Estimates, from a fitted model

For each compound: ML-estimated energy of formation [eV atom⁻¹]; ML-estimated θ_D [K]; ML-estimated highest phonon frequency [meV]
Na10Si6GeO19 is -2.69, 501, 130
Pd10Al3 is -0.67, 327, 33
LaAgI4 is -1.26, 119, 18
Co2Bi is 0.19, 225, 28
Ir0.48Sn0.52O2 is -1.39, 467, 97
Pt10Nb7 is -0.62, 332, 27
TlNaS2 is -0.69, 190, 40
MnV4 is -0.11, 427, 36
AgH2F3 is -1.49, 211, 210
Pd2Cl is -0.32, 185, 34
AgAlCl4 is -1.46, 151, 60
CsLi3H4 is -0.38, 374, 120
GdSm2 is -0.05, 166, 15
CaOs2 is -0.03, 264, 35
MnTiO4 is -2.54, 640, 97
Na0.75Rh0.05Co0.95Si2 is -0.31, 458, 57